Approximate values: calculated results with some random noise added.

Within the approximate PBE0 approximation, the transition level above valence band (+1/0) for F on O's site next to a vacancy of La in hexagonal La2O3 (P-3m1) (remark: the host may rearrange around F_O–v_La(+1); the host may rearrange around F_O–v_La(0); F_O–v_La can rearrange into a lower defect) takes the value 1.26 eV.
Question: For C on Al's site next to Ge on Al's site in α-Al2O3 (R-3c), what is the transition level above valence band (+1/0) in approximate PBE0? Answer: 4.9 eV.
Approximate HSE06 transition level above valence band (0/-1) for N on Ge's site next to a vacancy of Ge in diamond-cubic Ge (Fd-3m): about 0.3 eV.
With approximate HSE06, the transition level above valence band (0/-1) for Ga on Al's site in theta-Al2O3 (C2/m) (remark: at or just beyond a band edge in HSE06) is about 6.30 eV.
In the case of the S-Ga pair (S$_{\mathrm{O}}$–Ga$_{\mathrm{Si}}$) in α-quartz SiO$_2$, the transition level above valence band (0/-1) from approximate HSE06 is about 2.8 eV.
When Al on Si's site next to N on O's site in α-quartz SiO2 (P3221) is treated with approximate r2SCAN, the transition level above valence band (-1/-2) is about 4.92 eV.
If you need the transition level above valence band (-1/-2) for the W-Mg pair (W$_{\mathrm{Hf}}$–Mg$_{\mathrm{Hf}}$) in monoclinic HfO$_2$ (No. 14), approximate HSE06 gives 4.58 eV.
This section concerns antisite B on the N sublattice in h-BN (No. 194), whose transition level above valence band (0/-1) in approximate PBE0 is 3.35 eV.
The table lists the approximate HSE06 transition level above valence band (0/-1) for the O-B pair (O$_{\mathrm{C}}$–B$_{\mathrm{C}}$) in cubic C (No. 227) as 3.60 eV.
We report the approximate r2SCAN transition level above valence band (+6/+4) for a C-for-O substitution in c-In$_2$O$_3$ (remark: C_O(+6) may not be converged; the host may rearrange around C_O(+4)) as -0.07 eV.
